Estimated by a model fitted to DFT

We ran ML-HSE on Si on Sn's site next to interstitial H in rutile SnO2 (P42/mnm) and found that its binding energy (positive if they attract) (Si_Sn(0) + H_i(+1) → Si_Sn–H_i(+1)) is 0.49 eV.
When a pair made of manganese on the hafnium site and an interstitial nickel atom (Mn_Hf–Ni_i) in polar orthorhombic HfO2 (#29) is calculated with estimated HSE, the binding energy (positive if they attract) (Mn_Hf(-1) + Ni_i(+2) → Mn_Hf–Ni_i(+1)) is 1.25 eV.
We ran ML-estimated HSE on B on Zn's site next to Sb on Zn's site in cubic ZnS and found that its binding energy (positive if they attract) (B_Zn(+1) + Sb_Zn(0) → B_Zn–Sb_Zn(+1)) is 0.35 eV.
We ran ML-predicted HSE on a pair made of an interstitial cobalt atom and an interstitial lithium atom (Co_i–Li_i) in theta-Al2O3 and found that its binding energy (positive if they attract) (Co_i(-1) + Li_i(+1) → Co_i–Li_i(0)) is 1.18 eV.
We ran estimated HSE on a pair made of gallium on the boron site and antisite nitrogen on the boron sublattice (GaB–NB) in BN (#216) and found that its binding energy (positive if they attract) (Fermi level at the conduction band's bottom) is 1.3 eV.
We ran ML-estimated HSE on a pair made of aluminum on the indium site and beryllium on the indium site (AlIn–BeIn) in GaInO4Zn (#10) (modeled as an ordered alloy) and found that its binding energy (positive if they attract) (Al_In(+1) + Be_In(+1) → Al_In–Be_In(+2)) is 0.25 eV.
We ran ML-estimated HSE on a pair made of beryllium on the zirconium site and tantalum on the hafnium site (BeZr–TaHf) in ordered Hf0.5Zr0.5O2 (#7) (modeled as an ordered alloy) and found that its binding energy (positive if they attract) (between neutral defects) is 3.92 eV.
We ran ML-HSE on a pair made of substitutional aluminum and substitutional selenium (AlGe–SeGe) in Ge and found that its binding energy (positive if they attract) (between neutral defects) is 1.74 eV.